Surrogate-model predictions

At the estimated HSE06 level, Ca migration by the vacancy mechanism in SiC (P63mc) (4H, on Si's site, paired with a vacancy of Si, charge -2) shows a migration barrier of 4.01 eV.

At the ML-predicted HSE06 level, N on C's site next to O on C's site in C (Fd-3m) (remark: shallow levels aren't counted) shows a (1+/0) thermodynamic transition level above the valence band edge of 2.21 eV.